At the ML-r²SCAN+D3 level, As$_{43}$Sb$_{48}$S$_9$ glass (remark: a learned potential made the glass) shows an estimated gap without tail states of 1.08 eV.
At the ML-HSE06 level, Si$_{0.73}$Ta$_{0.23}$Al$_{0.04}$O$_{1.252}$N$_{0.562}$ glass (remark: a learned potential made the glass) shows an estimated gap with tail states of 3.40 eV.
At the ML-HSE06 level, non-crystalline Si17.7La14.7Sr9.7O39.4N18.5 (remark: a learned potential made the glass) shows an estimated gap with tail states of 3.77 eV.
At the ML-r²SCAN level, 58.2SiO$_2$–20.9Y$_2$O$_3$–15.2MgO–5.7La$_2$O$_3$ glass (mol%) (remark: a learned potential made the glass) shows an estimated gap with tail states of 4.54 eV.
According to ML-HSE06, Ga$_{0.46}$La$_{0.28}$Al$_{0.26}$O$_{0.896}$N$_{0.403}$ glass (remark: a learned potential made the glass) has an estimated gap with tail states of 3.58 eV.
At the ML-r²SCAN level, 63Al$_2$O$_3$–31.9SiO$_2$–5Sc$_2$O$_3$ glass (mol%) (remark: a learned potential made the glass) shows an estimated gap with tail states of 4.30 eV.
According to ML-r²SCAN, non-crystalline Al18.2Si18.2Y2.3O49N12.2 (remark: a learned potential made the glass) has an estimated gap with tail states of 3.64 eV.
At the ML-HSE06 level, 52.6SiO$_2$–42.1MgO–5.3Al$_2$O$_3$ glass (mol%) (remark: a learned potential made the glass) shows an estimated gap with tail states of 5.41 eV.
At the ML-r²SCAN level, amorphous Si40Sr40La12Al8 oxide (remark: a learned potential made the glass) shows an estimated gap with tail states of 4.26 eV.
At the ML-r²SCAN level, amorphous Al50Si50 oxynitride with 27% N (remark: a learned potential made the glass) shows an estimated gap with tail states of 3.56 eV.
According to ML-HSE06, amorphous La71Te29 oxynitride with 23% N (remark: a learned potential made the glass) has an estimated gap with tail states of 3.26 eV.
At the ML-HSE06 level, Ge$_{36}$S$_5$Te$_{59}$ glass (remark: a learned potential made the glass) shows an estimated gap without tail states of 1.25 eV.